These notes report only estimates from a machine-learned model of what the named methods would give, not calculations or measurements. Some random noise has been added.

Modelling the Al(001)/MoSi2(001) (molybdenum disilicide structure) boundary decorated with a sheet density of 1.3e15 Si atoms per cm² (remark: not checked against measurements) with ML-estimated r2SCAN, one finds that the relaxed separation energy per unit area is 1.2 J/m2.
The ML-estimated HSE06 pair binding energy for a defect pair in monolayer MoTe2 with the Sb-on-Mo substitution next to As substituting for Mo (remark: all defects neutral) is 0.9 eV.
Property: segregation energy (best interface site versus semiconductor bulk, negative values favour pile-up); system: In on a host lattice site at the interface of GdSi2 on Ge(001) (remark: an idealized interface); ML-estimated r2SCAN value: -0.9 eV.
The entry for SrTiO3 (I4/mcm) containing Sb on the Ti sublattice and one Ru atom in an interstitial position as nearest neighbours records the ML-estimated HSE06 complex binding energy (sum of the two neutral formation energies minus that of the neutral pair) as about 0.2 eV.
Method: ML-estimated HSE06; property: pair binding strength (energy by which the neutral pair lies below its separate neutral constituents); structure: Ge with a single Na atom replacing Ge sitting right next to a monovacancy; value: 2.4 eV.
The value we adopt for the ML-estimated HSE06 total complex binding energy (summed formation energies of the neutral constituents minus that of the neutral cluster) of the vacancy-centred SSbV cluster in germanium is 3.87 eV.
In this work, the relaxed work of separation for Ta(110) bonded to In2O3(110) (bixbyite structure) with S at a coverage of 0.67 ML in between (remark: this method failed a lab check: a work of adhesion's change between two substrates) at the ML-estimated r2SCAN+rVV10 level is 1.3 J/m2.
Based on ML-estimated r2SCAN, the segregation energy (best interface site versus semiconductor bulk, negative values favour pile-up) for substitutional Be sitting between the Hf5Ge3 film and the Si(111) surface (remark: an idealized interface) is estimated at -1.96 eV.
ML-estimated r2SCAN+rVV10 work of separation for the Cr(110)/rock salt-type TiN(110) stack with 9.2e14 atoms/cm² of C between the layers (remark: this method has passed no lab check, and failed one on pairs that react): about 2.9 J/m².
Checked the ML-estimated HSE06 binding energy (drop in energy from two distant neutral defects to one neutral pair) for substitutional Cr on the Ge site as a nearest neighbour of Zn on the Si sublattice in SiGe, ordered as zinc blende (the real alloy is random) and got 0.73 eV.
For the nearest-neighbour pair of the Co_Y substitutional defect and the P-on-Y substitution in bixbyite Y2O3, we find the ML-estimated HSE06 pair binding energy (energy of the isolated neutral defects minus that of the neutral pair) to be about 1.1 eV.
Applied to a pair of adjacent defects in bulk 2H-WSe2 comprising a single W interstitial and an interstitial Ni atom, ML-estimated HSE06 gives the pair stabilization energy (energy saved by combining two neutral defects into a neutral complex) as about 0.4 eV.
Within ML-estimated r2SCAN, the segregation energy (energy change on moving the dopant from inside the semiconductor to its most stable interface site) for a single Fe interstitial at the plane of contact between Hf3Ge2 and Si(001) (remark: an idealized interface) comes to -2.3 eV.
